All values below are estimates from a machine-learned model of what the named method would give, not calculations or measurements. Some random noise has been added.

If you need the binding energy (positive if they attract) (between neutral defects) for a complex of a Ru interstitial defect and Ti-site Ge in rutile TiO$_{2}$ (P4$_{2}$/mnm), ML-DFT-HSE06 gives 0.6 eV.
For interstitial Ag next to interstitial Ru in rhombohedral LaAlO3 (R-3c), the binding energy (positive if they attract) (between neutral defects) at the ML-DFT-HSE06 level of theory is 0.34 eV.
The ML-DFT-HSE06 functional places the binding energy (positive if they attract) (between neutral defects) for Pt on Sr's site next to interstitial Cu in tetragonal SrTiO3 (I4/mcm) at 2.6 eV.
For a vacant O site neighboring vanadium at an interstitial site in rhombohedral lanthanum aluminate, we find the ML-DFT-HSE06 association energy for neutral defects (positive if bound) to be 2.0 eV.
For a system consisting of Mg on Zn's site next to vanadium on Zn's site in ZnTe (F-43m), the ML-DFT-HSE06 complex binding energy (neutral defects, positive if bound) is 0.49 eV.
Property: pair binding energy; system: the nearest-neighbour pair of Hf substituting for Mo and an adsorbed Co atom in MoSe2 monolayer (remark: all defects neutral); ML-DFT-HSE06 value: 1.90 eV.
The ML-DFT-HSE06 number for the binding energy of a complex of P on the Mo sublattice and a single Bi atom replacing Se at nearest-neighbour separation in MoSe2 monolayer (remark: all defects neutral) is 1.34 eV.
Question: For an Au–Sn defect pair (Au_i–Sn_In) in monoclinic InGaZnO4 (P2/m, monoclinic, ordered alloy structure), what is the binding energy (positive if they attract) (between neutral defects) in ML-DFT-HSE06? Answer: 0.71 eV.
Modelling the 1NN complex of an adsorbed O atom with an added C atom on top of the layer in WSe2 monolayer (remark: all defects neutral) with ML-DFT-HSE06, one finds that the defect-defect binding energy is 2.9 eV.
The predicted binding energy (neutral defects, energy released on pairing) for V_Hf–Mo_Hf in m-HfO2, using ML-DFT-HSE06, is 3.0 eV.
As for La on B's site next to interstitial Ag in cubic BAs (F-43m), the association energy for neutral defects (positive if bound) with ML-DFT-HSE06 comes out at 2.1 eV.
When the Al-Y pair (Alᵢ–Y_Cu) in cuprite (copper(I) oxide) is treated with ML-DFT-HSE06, the E_b for neutral pair from neutral constituents (energy cost of separating the pair) is 1.4 eV.
Next is vanadium in an interstitial position neighboring Cl replacing S in 2H-moly disulfide (P6_3/mmc), where ML-DFT-HSE06 puts the binding energy (positive if they attract) (between neutral defects) at 0.5 eV.
With exchange and correlation described by ML-DFT-HSE06, the pairing energy for neutral defects (energy released on pairing) for substitutional Al on the Mo site next to vanadium in an interstitial position in 2H-MoS2 (P63/mmc, hexagonal) is about 1.88 eV.
Evaluating the neutral-pair binding energy for the Bi-on-S substitution adjacent to a single Cl adatom in WS2 monolayer with ML-DFT-HSE06 gives 1.09 eV.
Entry for the complex formed by substitutional Cl on the N site and substitutional vanadium on the Ga site in gallium mononitride (GaN): ML-DFT-HSE06 complex binding energy (energy cost of separating the pair) for neutral pair from neutral constituents = 1.1 eV.
The entry for La on Zn's site next to interstitial O in InGaZnO4 (P2/m, an ordered alloy) records the ML-DFT-HSE06 pairing energy for neutral pair from neutral constituents (isolated defects minus complex) as 1.9 eV.
